These calculated values have been blurred a little, so none is exact

{"compound": "zinc-blende InP", "space_group": "F-43m", "system": "Cd_In–Mg_In center", "method": "approximate hybrid DFT (HSE06)", "remark": "the host may rearrange around Cd_In–Mg_In(0)", "E_b for Cd_In^- + Mg_In^- + 2 h⁺ -> (Cd_In–Mg_In)^0 (energy released on pairing) [eV]": -0.33}